Estimated by a model fitted to DFT

crystal  space group  system  theory  remark  result
HfO2  Pca21  Re_Hf-Sr_Hf complex  ML-HSE06  shallow levels aren't counted  +2/+1 charge-state transition energy above the VBM 0.55 eV
alpha-Al2O3  R-3c  nearest-neighbor pair of a H_i interstitial and silicon replacing an oxygen atom  ML-predicted HSE06  -  binding energy (positive if they attract) (Si_O(+4) + H_i(+1) → Si_O–H_i(+5)) -0.57 eV